Crystal  Symmetry  Case  Functional  Remark  Result
FeNiAs  Pm, monoclinic  -  ML-r2SCAN meta-GGA  -  worst-axis ρ_0λ 71 ×10⁻¹⁶ Ω m²
Sc₂ZrAl₅  I4/mmm, tetragonal  -  ML-r2SCAN meta-GGA  -  66 component of the elastic stiffness tensor in Voigt notation 82 GPa
C9H7NOS2  P21/c  (001) surface, from the bulk band edges  ML-HSE06 hybrid DFT  -  E_vac − E_CBM 2.8 eV
Pu₂Zr₃SiO₁₂  P1̄, triclinic  -  ML-HSE06 hybrid DFT  -  refraction index 2.1
ZnV₂O(PO₄)₂  Pnma, orthorhombic  -  ML-r2SCAN+U and HSE06  -  ionic dielectric constant 6
Fm3̄m Rh(100)/R3̄m Bi₄Se₃(0001)  -  -  ML-r2SCAN+rVV10  -  ΔΦ (Rh relative to Bi₄Se₃) 0.6 eV
KMnCrF₆  P321, trigonal  at 300 K  ML-r2SCAN+U  -  heat capacity at constant volume (C_v) 2.4 MJ/(m³ K)
SrNbVO₆  P3, trigonal  -  ML-r2SCAN meta-GGA  -  splitting of the top two valence bands 0.02 eV
Sc₅SiSe₄  P4̄3n, cubic  -  ML-r2SCAN meta-GGA  -  11 component of the elastic stiffness tensor in Voigt notation 165 GPa
RbTlAl₂Cl₈  R3̄, rhombohedral  -  ML-r2SCAN shifted to the HSE06 gap+SOC  -  refractive index for 589 nm light polarised normal to the c axis 1.7
Ba₂LiInCu₃B₃O₁₂  P1̄, triclinic  -  ML-r2SCAN meta-GGA  -  frequency ω of the strongest infrared-active mode 1243 cm⁻¹
Ba₂Ca₃Al₂Fe₃P₅O₂₅  Pnma, orthorhombic  -  ML-r2SCAN+U  -  33 component of the elastic stiffness tensor in Voigt notation 174 GPa
K2GaFeO4  Cmc21  -  ML-HSE06 hybrid DFT  -  predicted direct band gap 4.7 eV
Zr₃ZnIn₃TcAu₄  P4/mmm, tetragonal  -  ML-r2SCAN meta-GGA  -  crystallographic density D_x 11 g/cc
Ho3CuSiSe7  P63  -  ML-r2SCAN+rVV10 and r2SCAN  -  highest electromechanical coupling k² in the thickness-shear mode 22 %
MgY/InGaP₂(001) Schottky junction  -  -  ML-r2SCAN with HSE06 band edges  this method failed a lab check  Φ_Bp 1.2 eV